ML estimates for materials that may not exist

Calculations on a LaAsTe(001)/hexagonal MoTe2(0001) heterostructure with ML-r2SCAN+rVV10 with HSE06 band edges yield a valence offset (film less substrate) of 0.80 eV.